| crystal | symmetry | theory | result |
|---|---|---|---|
| Li2Fe10NiO28 | No. 6 | ML-r2SCAN+U | effective mass (holes) 4.0 m0 |
| RbSb4F13 | I-4 | ML-r2SCAN | effective mass (holes) 8.2 m0 |
| K5Sc3F14 | No. 128 | ML-r2SCAN | effective mass (holes) 20.4 m0 |
| Tl2LaI3 | No. 71 | ML-r2SCAN+rVV10 | effective mass (holes) 0.82 m0 |
| C8H8LaNO9 | P-1 | ML-r2SCAN+rVV10 | effective mass (holes) 11.1 m0 |
| TcTe8F2 | No. 167 | ML-r2SCAN+rVV10 | effective mass (holes) 0.88 m0 |
| SnMnTe4O10 | No. 133 | ML-r2SCAN+U | effective mass (holes) 23.3 m0 |
| ScCrO2F2 | No. 2 | ML-r2SCAN+U+rVV10 | effective mass (holes) 7.2 m0 |
| CaFe2SCl13 | No. 5 | ML-r2SCAN+U+rVV10 | effective mass (holes) 9.9 m0 |
| TlAg2CoF8 | No. 10 | ML-r2SCAN+U | effective mass (holes) 7.8 m0 |
| MgV5O12 | P1 | ML-r2SCAN+rVV10, averaged at 300 K | average hole effective mass 6.6 m0 |
| Cs2SeCl4 | I4/mmm | ML-r2SCAN+rVV10 | effective mass (holes) 16.4 m0 |
| C12Li13P3O6 | No. 4 | ML-r2SCAN+rVV10 | effective mass (holes) 2.41 m0 |
| C20H28N4CuO14 | No. 2 | ML-r2SCAN+rVV10 | effective mass (holes) 21.8 m0 |
| LaBi6SbS12 | No. 11 | ML-r2SCAN+rVV10 | effective mass (holes) 1.47 m0 |
| C10H10N4O3 | No. 5 | ML-r2SCAN+rVV10 | effective mass (holes) 7.2 m0 |